Approximate values: calculated results with some random noise added.

The approximate HSE06 band offset shift (AlN − GaN) for Mn substituting for Al or Ga at the AlN/GaN(0001) interface (2.85×10¹⁴ per cm²) (remark: a nearly equal site gives another shift) is about -0.2 eV.
[approximate r2SCAN] The band offset shift (Al0.25Ga0.75As − GaAs) for Bi incorporated on the As sublattice at the Al0.25Ga0.75As-on-GaAs(001) interface (0.78×10¹⁴ per cm²) is about 0.0 eV.
Within approximate HSE06, the band offset shift (Al0.25Ga0.75N − GaN) for P incorporated on the N sublattice at the Al0.25Ga0.75N-on-GaN(0001) interface (2.85×10¹⁴ per cm²) comes to -0.21 eV.
For substitutional B on the Al, Ga or In site at the In0.5Al0.5P/In0.5Ga0.5P(001) heterointerface (1.55×10¹⁴ per cm²), the approximate HSE06 band offset shift (In0.5Al0.5P − In0.5Ga0.5P) is 0.0 eV.
In this work, the band offset shift (GaAs − Ge) for S_Ge at the GaAs/Ge(110) heterointerface (1.46×10¹⁴ per cm²) (remark: another sort of site lies lower) at the approximate HSE06 level is about 0.42 eV.
[approximate r2SCAN] The band offset shift (GaP − Si) for Pb in place of Si at the interface of GaP on Si(001) (0.84×10¹⁴ per cm²) is 0.07 eV.
The approximate HSE06 band offset shift (In0.5Al0.5As − In0.5Ga0.5As) for Sc in place of Al, Ga or In at the interface of In0.5Al0.5As on In0.5Ga0.5As(001) (1.44×10¹⁴ per cm²) is about 0.02 eV.
With the approximate r2SCAN functional, the band offset shift (In0.25Ga0.75As − GaAs) for Sc substituting for Ga or In at the In0.25Ga0.75As/GaAs(001) interface (1.56×10¹⁴ per cm²) works out to 0.01 eV.
Method: approximate r2SCAN; property: band offset shift (Al0.25Ga0.75As − GaAs); structure: Bi incorporated on the As sublattice at the Al0.25Ga0.75As-on-GaAs(001) interface (1.56×10¹⁴ per cm²); value: about 0.0 eV.
Note that the approximate r2SCAN band offset shift (In0.5Ga0.5P − GaAs) for Fe substituting for Ga or In at the In0.5Ga0.5P/GaAs(001) interface (1.56×10¹⁴ per cm²) is about 0.04 eV.
The predicted band offset shift (Al0.25Ga0.75As − GaAs) for Bi incorporated on the As sublattice at the Al0.25Ga0.75As-on-GaAs(001) interface (1.56×10¹⁴ per cm²), using approximate HSE06, is 0.03 eV.
Applied to interfacial O_i in Si0.5Ge0.5/Si(111) (1.95×10¹⁴ per cm²) (remark: the alloy is an ordered stand-in), approximate r2SCAN gives the band offset shift (Si0.5Ge0.5 − Si) as about 0.01 eV.
According to approximate HSE06, the band offset shift (In0.5Al0.5P − In0.5Ga0.5P) for N incorporated on the P sublattice at the In0.5Al0.5P-on-In0.5Ga0.5P(001) interface (1.55×10¹⁴ per cm²) equals -0.02 eV.
In the case of In substituting for Al or Ga at the AlAs/GaAs(001) interface (0.78×10¹⁴ per cm²), the band offset shift (AlAs − GaAs) from approximate r2SCAN is about 0.0 eV.
Evaluating the band offset shift (In0.25Ga0.75As − GaAs) for B substituting for Ga or In at the In0.25Ga0.75As/GaAs(001) interface (0.78×10¹⁴ per cm²) with approximate r2SCAN gives -0.03 eV.
